WSi₂(110) [I4/mmm]/BaPdS₂(110) [Cmcm] Schottky contact
functional: ML-r2SCAN+rVV10 with HSE06 band edges
remark: this method failed a lab check
electron barrier: 0.1 eV

NbAs₂(20-1) [C2/m]/AlN(0001)A [P6₃mc] Schottky contact
functional: ML-r2SCAN+rVV10 with HSE06 band edges
remark: this method failed a lab check
electron barrier: 2.4 eV

Ru(10-11) [P6₃/mmc]/Sr₃GaN₃(0001) [P6₃/m] Schottky contact
functional: ML-r2SCAN+rVV10 with HSE06 band edges
remark: this method failed a lab check
electron barrier: -0.5 eV

CuAu(001) [P4/mmm]/SnO(001) [P4/nmm] Schottky contact
functional: ML-r2SCAN+rVV10 with HSE06 band edges
remark: this method failed a lab check
electron barrier: -0.2 eV

I4/mcm Ni2B(101) on Pnma SrZnO2(101)
functional: ML-r2SCAN+rVV10 with HSE06 band edges
remark: this method failed a lab check
electron barrier: 1.4 eV

Ru₄Si₃(010) [Pnma]/GaAs(100) [F-43m] Schottky contact
functional: ML-r2SCAN+rVV10 with HSE06 band edges
remark: this method failed a lab check
electron barrier: 0.9 eV

P-6m2 WC(10-10) on Pmc21 AlGaN2(100) [wurtzite (11-20)], fit 4
functional: ML-r2SCAN+rVV10 with HSE06 band edges
remark: this method failed a lab check
electron barrier: 1.5 eV

Pm-3m TbMg(110) on P63/m Si3N4(10-10)
functional: ML-r2SCAN+rVV10 with HSE06 band edges
remark: this method failed a lab check; 4f levels left out
electron barrier: 3.1 eV

TbHg(111) [Pm-3m]/SrZn₂As₂(10-11) [P-3m1] Schottky contact
functional: ML-r2SCAN+rVV10 with HSE06 band edges
remark: this method failed a lab check; 4f levels left out
electron barrier: 0.4 eV

TaN(11-20) [P-62m]/ThOS(001) [P4/nmm] Schottky contact, lattice match 2
functional: ML-r2SCAN+rVV10 with HSE06 band edges
remark: this method failed a lab check
electron barrier: 0.5 eV

Pnma SrRuO3(100) on R-3m Bi2Te3(0001)
functional: ML-r2SCAN+rVV10 with HSE06 band edges
remark: this method failed a lab check
electron barrier: -0.7 eV

Ti₅Si₄(001) [P4₁2₁2]/AlGa₃N₄(010) [Cm] [wurtzite (11-20)] Schottky contact
functional: ML-r2SCAN+rVV10 with HSE06 band edges
remark: this method failed a lab check
electron barrier: 1.3 eV